Estimates for ideal, clean interfaces

compound, theory, remark, interfacial work of separation [J/m²]
Fm-3m TbTe(100) grown on Fm-3m SnF3(100), ML-estimated r2SCAN+rVV10, this method failed a lab check: work of separation, 1.7
Pnma ZrGe(001) grown on I4/mmm MoSi2(110), ML-estimated r2SCAN+rVV10, -, 2.7
Fm-3m ScSe(100) on P63/mmc Ti2AlC(0001), ML-estimated r2SCAN+rVV10, -, 2.5
Pm-3m SrHg(110) grown on Fm-3m La(111), ML-estimated r2SCAN+rVV10, -, 1.4
Fm-3m YP(100) grown on Fd-3m HfW2(100), ML-estimated r2SCAN+rVV10, -, 2.5
Cmcm ZrSi(010) grown on Pm-3m NdCd(100), ML-estimated r2SCAN+rVV10, -, 2.9
Im-3m Nb(100) grown on Fm-3m CaS(100), ML-estimated r2SCAN+rVV10, this method failed a lab check: work of separation, 1.2
Pnma SrRuO3(100) on Fm-3m YB12(110), ML-estimated r2SCAN+rVV10, -, 3.3
Fm-3m TiN(100) grown on Pm-3m YPd3(111), ML-estimated r2SCAN+rVV10, -, 2
Pmmn CrSBr(001) grown on Fm-3m Cs2SnCl6(110), ML-estimated r2SCAN+rVV10, -, 0.1
Pm-3m Ti3AlC(111) on Cmcm Ca3VN3(010), ML-estimated r2SCAN+rVV10, this method failed a lab check: work of separation, 1.9
Fd-3m YPt2(111) grown on Fm-3m ThO2(111), ML-estimated r2SCAN+rVV10, this method failed a lab check: work of separation, 1.2
P63/mmc Zr(10-11) grown on Pm-3m ZrRh3(110), ML-estimated r2SCAN+rVV10, -, 5.3
Pnnm FeAs2(010) on I-42d MgGeP2(100), ML-estimated r2SCAN+rVV10, -, 1.2
interface between Al(001) and N-terminated ε-TaN-type TaN(11−21), ML-estimated r2SCAN+rVV10, "this method has passed no lab check, and failed one on pairs that react", 2.5
P63mc CdS(11-20) grown on C2/m HgCdO2(100), ML-estimated r2SCAN+rVV10, -, 0.6
P-3m1 TiTe2(0001) grown on P3121 GeO2(10-10), ML-estimated r2SCAN+rVV10, this method failed a lab check: work of separation, 0.4
P63/mmc InSe(0001) grown on Fm-3m MgO(100), ML-estimated r2SCAN+rVV10, -, 0.3
P4/mmm BaNb4O6(001) grown on I4/mmm Sr4As2O(001), ML-estimated r2SCAN+rVV10, this method failed a lab check: work of separation, 1.6
F-43m BP(110) grown on P-3m1 HfSe2(0001), ML-estimated r2SCAN+rVV10, -, 0.3
P4mm PbTiO3(100) grown on R-3m KLaTe2(01-12), ML-estimated r2SCAN+rVV10, -, 0.5
interface between CoAl(110) and Pd2Si(11−21), ML-estimated r2SCAN+rVV10, "this method has passed no lab check, and failed one on pairs that react", 3.2
Fm-3m LaH2(111) grown on P6/mmm AlB2(0001), ML-estimated r2SCAN+rVV10, -, 2.8
I4/m Ti5Se4(100) grown on P4/mmm FePt(101), ML-estimated r2SCAN+rVV10, -, 2.2